compound  space group  system  functional  remark  result
amorphous Si0.41Mg0.32B0.16Al0.11O1.124N0.281  -  -  ML-r2SCAN with HSE06's shift  a learned potential made the glass; this method failed a lab check  predicted Tauc gap 5.53 eV
Cu2HgCoTe3S  Cm  (111) slab  ML-r2SCAN+rVV10  -  E_surf 0.50 J/m²
ErTaCr2NiO8  C2/c  -  ML-r2SCAN+U and HSE06  -  static dielectric constant κ 17.5
Na8Ac3Y3F24  I4/mmm  -  ML-r2SCAN+U  -  E_form -3.73 eV atom⁻¹
ScCo5Al7  Imm2  -  ML-r2SCAN meta-GGA  -  free-carrier plasma frequency 3.04 eV
GaP1−xSbx (x = 0.6875)/InxAl1−xP (x = 0.9375) (substrate: GaP(001))  -  -  ML-HSE06 with spin–orbit coupling  this method failed a lab check  conduction band discontinuity ΔE_c (positive if higher in In0.9375Al0.0625P) -0.06 eV
Pd2Cr  I4/mcm  (100) surface  ML-r2SCAN meta-GGA  -  E_vac − E_F 4.38 eV
KNa4Br5  R-3m  -  ML-r2SCAN meta-GGA  -  E_form -1.82 eV atom⁻¹
monolayer phosphorene on Ti(0001)  -  -  ML-r2SCAN+rVV10 with HSE06 band edges  this method failed a lab check  n-type barrier height 0.84 eV
Y3Rh2In4  I4/mmm  -  ML-r2SCAN, from the Fermi surface  -  mean free-carrier plasma frequency ω_pl 3.43 eV
Na2BeF4  Cmcm  (010) slab  ML-r2SCAN meta-GGA  -  ionization potential (IP) 8.42 eV
AlPSe4  I-4  -  ML-HSE06 hybrid DFT  -  electronic part of the relative permittivity (ε_el) 5.77